The numbers that follow are not calculations or measurements: all are machine-learned estimates of what the specified method would give. Some random noise has been added.

[estimated HSE06] The binding energy of the complex (neutral defects, positive = bound) for a Moᵢ-Ni_In pair in ZB indium phosphide is about 1.7 eV.
The estimated HSE06 data give the association energy for neutral defects (isolated defects minus complex) for the complex formed by a vacancy on the beryllium sublattice and a nitrogen interstitial defect in wurtzite beryllium monoxide (#186) as 6.2 eV.
For reference, the estimated HSE06 pair binding energy for neutral pair from neutral constituents (positive means attraction) for interstitial Ag next to interstitial Zr in alpha-SnO (P4/nmm) is about 0.5 eV.
Result for a defect pair of a Mn substitutional on Sr and a Mn interstitial in tetragonal strontium titanate (I4/mcm), estimated HSE06 level, E_bind (positive if bound) for neutral pair from neutral constituents: 3.7 eV.
The predicted binding energy of the complex (energy cost of separating the pair) for neutral defects for a palladium–copper defect pair (Pd_i–Cu_Zr) in zircon (ZrSiO4), using estimated HSE06, is 6.5 eV.
[estimated HSE06] The binding energy of the complex (neutral pair from neutral constituents, energy cost of separating the pair) for interstitial B neighboring interstitial Pt in α-quartz GeO2 (P3_121) is 2.8 eV.
According to estimated HSE06, the association energy (energy cost of separating the pair) for neutral pair from neutral constituents for a nearest-neighbor W_i–Mg_Al pair in alpha-alumina equals about 6.7 eV.
We report the estimated HSE06 binding energy (positive if they attract) (between neutral defects) for a Bi-on-O substitution next to interstitial Fe in A-lanthana as 3.4 eV.
